Estimates, from a fitted model

For each compound: ML-estimated bulk modulus [GPa]; ML-estimated Debye temperature [K]; ML-estimated total thermal conductivity [W/mK]
Mn2Er1.9Fe0.1O7 is 209 515 3.34
K2OsO4 is 54 290 2.22
KFe2P2 (space group I4/mmm) is 48.8 340 6.9
BaMnIn4Si4O17 is 144 473 2.59
Ca3Hf3AlCl18Br3 is 15.9 171 0.92
Ba2CrHg2ClO5 is 70 223 1.22
AsBaCuF is 63 265 1.81
TeC6S5Cl5 is 10.2 172 1.57
HoCu1.32Ga10.68 is 77 299 28.3
Ga3Sb2Br15 is 10.5 125 0.57
Ca0.99Ba0.01MnSb2 is 44.1 240 11.2
EuAl2TiHgS7 is 45.4 250 0.75
Cu(AsO3)2 is 122 504 9.4
B6N is 218 1355 66
GaB2F9 is 16.0 355 4.11
MnCuP0.67As0.33 is 93 318 2.26
Sr2CaTl2(CuO4)2 is 120 350 1.90
V3CoO9 is 64 408 2.56
In5Cd8 (space group I-43m) is 47.3 137 54
ZrNbAlC is 162 538 26.5
V3SiAgSb2P12 is 104 464 2.99
ZrNF is 167 513 6.5
Ba0.92Ni4Sb8.42Sn3.58 is 78 263 13.9
Y7S is 48.1 244 2.14